Machine-learning estimates, not calculations

film of PtSn(10-11) on Al(110) / estimated r2SCAN+rVV10 / ideal work of separation: 3.1 J/m2
film of Ti5Se4(110) on TaS2(0001) / estimated r2SCAN+rVV10 / ideal work of separation: 1.2 J/m2